Values estimated by a neural network for materials that may not exist.

According to ML-r²SCAN, Ga3PdBa4 (Pmm2) has an ε_1 at 633 nm of 0.